crystal & functional & free energy of segregation to grain boundaries [eV] \\
\hline
Li in Al at 400 K & ML-DFT-r2SCAN & -0.24 \\
Ru host with O solute at T = 500 K & ML-DFT-r2SCAN & -1.48 \\
Ti host with Co solute at T = 550 K & ML-DFT-r2SCAN & -0.66 \\
Sr in Ru at 500 K & ML-DFT-r2SCAN & -1.68 \\
Rh in Co at 600 K & ML-DFT-r2SCAN & -0.23 \\
Co host with Y solute at T = 700 K & ML-DFT-r2SCAN & -1.50 \\
Ti host with V solute at T = 450 K & ML-DFT-r2SCAN & -0.23 \\
Ag host with In solute at T = 850 K & ML-DFT-r2SCAN & -0.11 \\
Hf in Al at 900 K & ML-DFT-r2SCAN & -0.32 \\
Cu host with Ge solute at T = 800 K & ML-DFT-r2SCAN & -0.38 \\
Al host with B solute at T = 900 K & ML-DFT-r2SCAN & -0.75 \\
Ag host with Mg solute at T = 400 K & ML-DFT-r2SCAN & -0.16 \\
Ru host with O solute at T = 800 K & ML-DFT-r2SCAN & -1.42 \\
Cu host with Ba solute at T = 700 K & ML-DFT-r2SCAN & -2.29 \\
Mo host with Ba solute at T = 500 K & ML-DFT-r2SCAN & -2.56 \\
Au host with Ru solute at T = 500 K & ML-DFT-r2SCAN & -0.10 \\
Mo host with Ru solute at T = 400 K & ML-DFT-r2SCAN & -0.99 \\
Zr in Ru at 600 K & ML-DFT-r2SCAN & -0.64 \\
Rh host with Zn solute at T = 800 K & ML-DFT-r2SCAN & -0.24 \\
Al host with La solute at T = 650 K & ML-DFT-r2SCAN & -1.80 \\
As in Cu at 800 K & ML-DFT-r2SCAN & -0.58 \\
Ag host with Zn solute at T = 500 K & ML-DFT-r2SCAN & -0.14 \\
Ag host with Pb solute at T = 600 K & ML-DFT-r2SCAN & -0.30 \\
Ni host with Ru solute at T = 900 K & ML-DFT-r2SCAN & -0.23 \\